Surrogate-model predictions

ML-HSE06 run on baddeleyite (ZrO2), Re_Zr substitution beside germanium replacing a zirconium atom (remark: shallow levels aren't counted) finished: (-1/-2) level measured from the valence band maximum = 4.11 eV
estimated HSE06 run on Hf0.5Zr0.5O2 in hafnia's polar orthorhombic form, with Hf and Zr in alternate (001) planes, substitutional Be on the Zr site directly beside substitutional Lu on the Hf site (remark: shallow levels aren't counted) finished: 0/-1 level, VBM-referenced = 1.07 eV